Approximate values from a learned model:

Ba₁₂Y₂Ti₉Pd₃O₃₉(010) [Cc], from the bulk band edges / ML-HSE06 / IP 5.70 eV
AlB₃W₆O₂₄(010) [Pbcn], from the bulk band edges / ML-HSE06 / IP 10.21 eV
manganese indium fluoride (MnInF₅) [C2/c], (110) face, from the bulk band edges / ML-HSE06 / IP 7.59 eV
C16H10S2 [P-1], (1-11) surface, from the bulk band edges / ML-HSE06 / IP 5.72 eV
wurtz-stannite Cu₂MnSiS₄(110), from the bulk band edges / ML-r²SCAN / IP 5.14 eV
barium scandium gallium oxide (Ba₆Sc₂Ga₄O₁₅) [P2/c], (010) face, from the bulk band edges / ML-HSE06 / IP 5.06 eV
Ba3Sb4 [Fdd2], (100) surface, from the bulk band edges / ML-r2SCAN+rVV10 / IP 3.70 eV
calcium nitride (Ca₃N₂) [Pnma], (100) face, from the bulk band edges / ML-r²SCAN / IP 2.14 eV
Ca₂GeAs₄(101) [Pnma], from the bulk band edges / ML-HSE06 / IP 4.10 eV
BaBe2MnF8 [C2/m], (111) surface, from the bulk band edges / ML-HSE06 / IP 7.39 eV
CsTlGe₂Te₄(10-4) [P2₁/c], from the bulk band edges / ML-r2SCAN+rVV10 / IP 4.40 eV
C₂₄H₃₆N₂O₄S₂(110) [P-1], from the bulk band edges / ML-r2SCAN+U / IP 5.52 eV
Sr₂SbF(111) [Cm], from the bulk band edges / ML-HSE06 / IP 3.34 eV
Fr₂Na₂GeO₄(101) [P-1], from the bulk band edges / ML-HSE06 / IP 4.00 eV
AlCuHg₂BSe₅(100) [P2₁], from the bulk band edges / ML-HSE06 / IP 5.76 eV
thallium protactinium fluoride (TlPaF₆) [R-3m], (0001) face, from the bulk band edges / ML-r²SCAN / IP 7.86 eV
Ca₂Pb(VO₄)₂·4H₂O(001) [P-1], from the bulk band edges / ML-HSE06 / IP 7.48 eV
tantalum ruthenium oxide (TaRuO₄) [Pnna], (010) face, from the bulk band edges / ML-r²SCAN / IP 5.40 eV
PbLaY₃Ge₃O₁₃(11-20) [P6₃], from the bulk band edges / ML-r²SCAN / IP 5.96 eV
barium manganese hafnium oxide (Ba₃Mn₂HfO₉) [R-3], (0001) face, from the bulk band edges / ML-r2SCAN+U / IP 4.38 eV
CdFe4O6 [Cmcm], (001) surface, from the bulk band edges / ML-r2SCAN+U / IP 4.85 eV
cobalt chromium fluoride (CoCrF₆) [R-3], (01-12) face, from the bulk band edges / ML-r2SCAN+U / IP 9.25 eV
C₇H₁₃CoN₆(001) [P2₁/m], from the bulk band edges / ML-HSE06 / IP 6.41 eV
RhNi₂Fe(PO₄)₃(001) [Imma], from the bulk band edges / ML-HSE06 / IP 7.15 eV
radium scandium sulfide (Ra₃Sc₂S₆) [I4/mmm], (100) face, from the bulk band edges / ML-HSE06 / IP 4.87 eV
CuAlTeSe [I212121], (211) surface, from the bulk band edges / ML-r2SCAN+rVV10 / IP 5.19 eV
strontium lanthanum phosphide (Sr₃LaP₃) [R3c], (02-21) face, from the bulk band edges / ML-HSE06 / IP 3.30 eV
hafnium tin oxide (Hf₃SnO₈) [I-42m], (100) face, from the bulk band edges / ML-HSE06 / IP 8.01 eV
CuAlN2 [P63/mmc], (21-30) surface, from the bulk band edges / ML-r²SCAN / IP 5.04 eV
Ba₅(TaO₄)₃F(0001) [P6₃/m], from the bulk band edges / ML-r²SCAN / IP 5.27 eV
BaNi2(AsO4)2 [Pm], (010) surface, from the bulk band edges / ML-HSE06 / IP 7.89 eV
La2O2Te [P63/mmc], (10-10) surface, from the bulk band edges / ML-HSE06 / IP 4.75 eV